Crystal; Symmetry; Functional; B_0 [GPa]
Ca₂Ti₆O₁₁N₂; No. 8; ML-r²SCAN; 148
Mn₅Rh₃Pd₄; No. 123; ML-r²SCAN; 160
Tb₁₆WP₁₅; No. 229; ML-r²SCAN; 91
MgPd₁₄In; No. 123; ML-r²SCAN; 169
KRbGa₃Mo₃Ru₃O₃; No. 147; ML-GGA-PBEsol; 70
CaSc₅Sn₃; No. 62; ML-r²SCAN; 64
Y₃Cu₄Zn₄; No. 71; ML-r²SCAN; 87
TiNb₆Mo₂; No. 12; ML-r²SCAN; 183
Ba3NaIr2O9; P-3m1; ML-r²SCAN; 116
Mn₃Si₄SnF₂₄; No. 2; ML-r2SCAN+U; 25.9
KAlGeO₄; No. 173; ML-r²SCAN; 56
LiZnInSn₄Au; No. 63; ML-r²SCAN; 53
RbKCdCl4; I4mm; ML-r²SCAN; 22.2
Sr₂SeF₂; No. 139; ML-r2SCAN+rVV10; 58
K₄SbClO₄F₂; No. 4; ML-r2SCAN+rVV10; 29.1
La₂Sc₃Fe₄Ge₇; No. 47; ML-r²SCAN; 92
Mo₃Ge₂; No. 150; ML-GGA-PBEsol; 224
SrMg3Au; P21/m; ML-r²SCAN; 37.6
GaGeSe₃; No. 162; ML-r2SCAN+rVV10; 34.3
MnPt₁₂In₃; No. 123; ML-r²SCAN; 219
MgIn4As4Te; R3m; ML-r2SCAN+rVV10; 54
Sc4IrPd2Ag; R-3m; ML-r²SCAN; 122
LiNGa₂; No. 63; ML-r²SCAN; 83
CoTe₃; No. 148; ML-r²SCAN; 56